The (01-13) facet of trigonal LuMoO4Cl (space group P3m1, trigonal) was studied in ML-r²SCAN, where its ionization energy equals 8.1 eV.
a Hf3Si electrode on a-HfSiO4 was studied in ML-r²SCAN (remark: a learned potential made the glass), where its unrelaxed work of separation equals 2.5 J/m².
orthorhombic LuNiIn2 (space group Cmcm, orthorhombic) was studied in ML-r²SCAN, where its shear modulus equals 47 GPa.
V4Pt5Cs (space group P4/mmm) was studied in ML-r²SCAN, where its plasma frequency equals 3.5 eV.
Within ML-r²SCAN, the (10-12) surface of Ti2CBi (space group P63/mmc) is found to have an adsorption energy of S by r2SCAN of -2.8 eV.
Within ML-r²SCAN, Mg2HfIr2Ag (space group P4/mmm) is found to have a predicted band gap of 0.0 eV.
Within ML-r²SCAN with HSE06's shift, amorphous B0.7Ca0.24P0.06O1.44 (remark: a learned potential made the glass; this method failed a lab check) is found to have a predicted Tauc gap of 7.1 eV.
amorphous Si62Al30Sc8 oxynitride with 33% N was studied in ML-HSE06 (remark: a learned potential made the glass), where its predicted gap with tail states equals 4.3 eV.
Within ML-r²SCAN, trigonal Sm3Mg2Al6AgAu8 (space group P-3m1, trigonal) is found to have a plasma frequency of 4.5 eV.
The (012) facet of triclinic Li2Se2 (space group P-1, triclinic) was studied in ML-r²SCAN+rVV10, where its surface energy equals 0.3 J/m².
The (11-1) facet of monoclinic Li3BAs2 (space group P21/c, monoclinic) was studied in ML-r²SCAN+rVV10, where its surface energy equals 0.4 J/m².
Within ML-r²SCAN, Sc in Ni at 500 K is found to have a free energy of segregation to grain boundaries of -1.0 eV.